## LiZn2Fe2Ge4N9 (space group P2221)
ML-r²SCAN results
predicted bandgap energy: 1.29 eV

## bcc Nb, dilute Sn impurity
ML-r²SCAN results
enthalpy of dissolution of the solute from its elemental form: -0.80 eV

## film of amorphous MgZrO3 on GaN
ML-r2SCAN with hybrid band edges results
remark: a learned potential made the glass; this method failed a lab check
ΔEc (MgZrO3 relative to GaN): 1.53 eV

## ScTa3N4 (space group Pm-3m)
ML-PBEsol+SOC results
room-temperature resistivity: 18.3 μΩ·cm

## MgPt3O6 (space group Cmmm), (021) face
ML-r²SCAN results
ionization potential (IP): 5.88 eV

## 80.6SiO2-14.7TiO2-4.7Sc2O3 glass (mol%)
ML-r²SCAN results
remark: a learned potential made the glass
formation energy E_f: -3.00 eV/atom

## film of crystalline Ti3RhN4 on amorphous HfO2, with 4.5 O/nm² at the interface
ML-r²SCAN results
remark: a learned potential made the glass
work of adhesion Wad for rigid separation: 4.34 J m-2

## Sb58Ge13Se29 glass
ML-r2SCAN+rVV10 results
remark: a learned potential made the glass
modulus of elasticity: 29.2 GPa

## AgBiSe2 (space group P-3m1), native Ag interstitial
ML-HSE results
remark: further charges may be stable
E(0/1+) - E_VBM: 0.73 eV

## H5V3O10 (space group P-1), (001) face, from the bulk band edges
ML-HSE results
ionization potential (IP): 8.57 eV

## SnSe2 monolayer/Ru (0001) interface
ML-r2SCAN+rVV10 with HSE06 band edges results
remark: this method failed a lab check
n-type SBH: 0.31 eV

## CsLiZrS3 (space group Cmcm), F replacing S, at the allowed chemical potentials that minimize its formation energy
ML-r2SCAN+rVV10 with HSE06 band edges results
remark: further charges may be stable
defect formation energy at mid-gap: -0.17 eV

## Ca2ZrSiO6 (space group P21/c)
ML-HSE results
predicted bandgap energy: 5.92 eV

## HgC2NH8Br3 (space group P21/m)
ML-r2SCAN+rVV10 results
me*: 0.80 m_e

## Cd2CaI6 (space group Cmc21)
ML-r²SCAN results
ε_elec from r2SCAN: 4.24

## K2Sn3I6Br2 (space group P1)
ML-r2SCAN+rVV10 results
shear modulus G: 5.7 GPa